formula; symmetry; system; functional; result
orthorhombic beryllium silicon nitride (BeSiN2); #33; -; ML-r2SCAN meta-GGA; static dielectric constant 8.2
Sn9Mo4S23; P3; -; ML-HSE06+D3; estimated band gap E_g 0.90 eV
BaSb3O4SeCl; P4/nmm; (001) surface; ML-r2SCAN meta-GGA; ionisation energy 5.26 eV
monoclinic K2Ba2C12O12·2H2O; #14; neutral potassium vacancy (V(K)), under potassium-rich conditions; ML-r²SCAN+rVV10; defect formation energy 5.00 eV